Estimated by a model fitted to DFT

compound & system & functional & E_bind for N(O)[-] + Ni(i)[2+] -> (N(O)–Ni(i))[+] (> 0 is attractive) [eV] \\
\hline
m-hafnium oxide & nearest-neighbor N(O)–Ni(i) pair & ML-HSE06 & 1.3 \\